Surrogate-model predictions

formula & symmetry & system & method & result \\
\hline
ferroelectric orthorhombic HfO2 & - & Be on Hf's site next to interstitial Cr & ML-predicted HSE06 & charge-conserving binding energy for Be_Hf(-1) + Cr_i(+3) → Be_Hf–Cr_i(+2) 3.43 eV \\
diamond cubic Si & Fd-3m & Ti on Si's site next to interstitial vanadium (V, which isn't a vacancy) & surrogate hybrid DFT (HSE06) & binding energy (positive if they attract) (between neutral defects) 0.44 eV \\
4H-SiC & - & interstitial Li next to interstitial O & ML-predicted HSE06 & binding energy (positive if they attract) (Li_i(+1) + O_i(0) → Li_i–O_i(+1)) 1.06 eV \\
beta-Ga2O3 & C2/m & Sr on Ga's site next to interstitial C & estimated HSE06 & binding energy, neutral complex from neutral partners 3.14 eV \\